monoclinic Ga8 Ge2 O15 [C2/m, monoclinic] was studied in ML-DFT-HSE06, where its predicted VBM–CBM gap equals 1.91 eV.
a Ru(0001) contact to α-In₂Se₃ monolayer (tetrahedral In down) was studied in ML-r2SCAN+rVV10, where its rigid work of separation equals 2.20 J/m².
an orthorhombic PtSi(100) contact on orthorhombic Ta₃N₅(001), lattice match 2 was studied in ML-r2SCAN+rVV10 with HSE06 band edges (remark: this method failed a lab check), where its n-SBH equals 0.30 eV.
Within ML-r2SCANh, orthorhombic Am1 Ba1 La1 O5 Zn1 [Fmmm, orthorhombic] is found to have a formation energy per atom of -2.98 eV atom⁻¹.
Al on Zn's site in CuZn2AlS4 [Pc] was studied in ML-DFT-HSE06 (remark: further charges may be stable), where its donor level (1+/0) above Ev equals 3.05 eV.
Within ML-DFT-HSE06, an O self-interstitial in cubic Nd2 O4 Sr1 [Fd-3m, cubic] (remark: further charges may be stable; 4f levels left out) is found to have a donor level (1+/0) above Ev of 0.55 eV.
melt-quenched amorphous lutetium silicon oxide (Si/(Lu+Si) = 0.05) was studied in ML-r2SCAN with HSE06's shift (remark: a learned potential made the glass; this method failed a lab check), where its predicted Eg (Tauc) equals 5.03 eV.
melt-quenched amorphous SiGaScTeOx (Si:Ga:Sc:Te = 32:32:25:11) was studied in ML-r2SCAN+rVV10 (remark: a learned potential made the glass), where its energy of formation equals -2.65 eV atom⁻¹.
Within ML-DFT-r2SCAN, amorphous Ti66Ni25Fe9 (remark: a learned potential made the glass; the modulus is about 15% above a fully relaxed glass's) is found to have a Young's modulus E of 99 GPa.
Within ML-r2SCAN+rVV10, a (01-1) slab of triclinic F4 Sn1 Zn1 [P-1, triclinic] (from the bulk band edges) is found to have a valence band maximum below the vacuum level of 6.41 eV.
Within ML-r2SCAN+rVV10, MoOs3Cu2 [P-3m1] is found to have a predicted VBM–CBM gap of 0.00 eV.
cubic Ir4 Ni12 Pt3 V3 Y6 [F-43m, cubic] was studied in ML-DFT-r2SCAN, where its predicted VBM–CBM gap equals 0.00 eV.
Si covered by a-YO₀.₉₁N₀.₃₉ was studied in ML-r2SCAN with hybrid band edges (remark: a learned potential made the glass; this method failed a lab check), where its CBO (Y₁O₀.₉₁N₀.₃₉ relative to Si) equals 0.98 eV.
Within ML-r2SCAN with HSE06 band edges, an YAu/Si(111) stack, with segregated Mo (remark: this method failed a lab check) is found to have an n-SBH of 0.34 eV.
The (131) surface of Bi2SeS3 [Cmc21] was studied in ML-r2SCAN+rVV10, where its surface energy equals 0.42 J/m².
Within ML-DFT-HSE06, tetragonal Ge1 Mo4 O16 Sn3 [P4₂/mmc, tetragonal] is found to have a predicted VBM–CBM gap of 2.54 eV.